Machine-learning estimates for real and hypothetical materials.

With ML-r2SCAN+rVV10 with HSE06 band edges, we obtain for niobium (110) deposited on aluminum titanate (010) (remark: this method failed a lab check) an electron barrier height of 0.57 eV.